Surrogate-model predictions

{"compound": "3C-SiC", "system": "one C atom in place of a host Si atom with substitutional Zn on the C site as its nearest neighbour", "method": "ML-predicted HSE06", "complex binding energy for total charge +2 [eV]": 2.26}
{"compound": "monoclinic HfO2", "space_group": "P21/c", "system": "La-on-Hf substitution next to P substituting for Hf", "method": "ML-estimated HSE06", "pair binding energy (La_Hf(0) + P_Hf(+1) → La_Hf–P_Hf(+1)) [eV]": 1}
{"compound": "silicon", "system": "Zr at a site normally held by Si and an extra Cl atom between lattice sites on neighbouring sites", "method": "ML-predicted HSE06", "remark": "shallow levels aren't counted", "transition level below conduction band (+1/0) [eV]": 0}
{"compound": "diamond", "system": "Co occupying one C site adjacent to one Be atom in place of a host C atom", "method": "surrogate HSE06", "remark": "shallow levels aren't counted", "0/-1 charge-state transition energy above the VBM [eV]": 2.56}
{"compound": "zinc-blende GaAs", "system": "nearest-neighbour pair of substitutional Y on the Ga site and Si on the As sublattice", "method": "surrogate HSE06", "binding energy (positive if they attract) (Si_As(-1) + Y_Ga(0) + h⁺ → Si_As–Y_Ga(0)) [eV]": 0.13}
{"compound": "HfSiO4", "space_group": "I41/amd", "system": "Si atom occupying a Hf site next to an extra, interstitial C atom", "method": "ML-predicted HSE06", "remark": "shallow levels aren't counted", "thermodynamic 0/-1 level above the valence band [eV]": 4.61}
{"compound": "ZnS", "system": "Se_S–V_S pair carrying total charge +2, zinc-blende", "method": "ML-estimated HSE06", "long-range migration barrier [eV]": 1.8}
{"compound": "β-Ga2O3", "system": "complex of the Y_Ga substitutional defect and Mo on the Ga sublattice at nearest-neighbour separation", "method": "estimated HSE06", "stabilization energy of the pair in Mo_Ga(+1) + Y_Ga(0) → Mo_Ga–Y_Ga(+1) [eV]": 0.06}
{"compound": "bixbyite Y2O3", "system": "B_Y substitution next to phosphorus on the oxygen site", "method": "ML-HSE06", "remark": "shallow levels aren't counted", "E_C − ε(-2/-3) [eV]": 0.15}
{"compound": "AlAs", "system": "Ga_int(+1), zinc-blende", "method": "ML-estimated r2SCAN", "hopping barrier for long-range diffusion [eV]": 1.22}
{"compound": "theta-Al2O3", "system": "single Cu interstitial with one P atom in place of a host O atom as its nearest neighbour", "method": "ML-HSE06", "binding energy (positive if they attract) (P_O(+1) + Cu_i(+2) → P_O–Cu_i(+3)) [eV]": -0.19}
{"compound": "YOF", "space_group": "R-3m", "system": "mobile interstitial Cr, q = 0, rhombohedral", "method": "estimated r2SCAN", "hopping barrier for long-range diffusion [eV]": 2.03}
{"compound": "wurtzite GaN", "space_group": "P63mc", "system": "Be on Ga's site next to W on Ga's site", "method": "surrogate HSE06", "binding energy associated with Be_Ga(-1) + W_Ga(+1) → Be_Ga–W_Ga(0) [eV]": 0.59}
{"compound": "zinc-blende InP", "system": "Cl interstitial beside a N_P substitution", "method": "ML-predicted HSE06", "binding energy in the neutral charge state [eV]": 0.64}
{"compound": "crystalline InGaZnO4, with Ga and Zn ordered in rows", "system": "nearest-neighbor pair of a Fe interstitial and substitutional In on the O sublattice", "method": "ML-HSE06", "pair binding energy (In_O(0) + Fe_i(+1) → In_O–Fe_i(+1)) [eV]": 1.24}
{"compound": "ZrSiO4", "space_group": "I41/amd", "system": "complex of an extra Ni atom between lattice sites and the K_Zr substitutional defect at nearest-neighbour separation", "method": "ML-HSE06", "complex binding energy, K_Zr(-1) + Ni_i(+2) → K_Zr–Ni_i(+1) [eV]": 2.43}